Formula & Space group & Case & Theory & Remark & Result \\
\hline
Bi₂SrO₄ & P4/ncc & Sr vacancy diffusion, ion charge: 2, path: the easiest & ML-HSE06 on a learned potential's paths & - & migration barrier 1.4 eV \\
tetragonal TaTe₄ (100)/orthorhombic Si₂N₂O (100) & - & - & ML-r2SCAN+rVV10 with HSE06 band edges & this method failed a lab check & electron barrier 3.5 eV \\